ML-r2SCAN, quasi-harmonic to first order gives Cr$_3$Au$_2$C$_2$ (R-3m) an α$_V$/3 at room temperature (r2SCAN) of 11 ppm/K. ML-r2SCAN, quasi-harmonic to first order gives Rb$_3$Al$_2$Bi$_2$Sb (Pmm2) an α$_V$/3 at room temperature (r2SCAN) of 20 ppm/K. ML-r2SCAN predicts that Ti$_4$Cu$_{27}$Ni$_9$Ge$_8$ (Cmmm) has an average linear thermal expansivity at room temperature of 14 ppm/K. ML-r2SCAN, quasi-harmonic to first order predicts that Lu$_{14}$Zr$_6$Sc$_3$Ta$_{14}$C$_{29}$ (P4mm) has an α$_V$/3 at room temperature (r2SCAN) of 5 ppm/K.